monoclinic Y3In7Bi3AsSe2 in Pm
functional: ML-r2SCAN+rVV10
bare plasma frequency ω_pl: 3.0 eV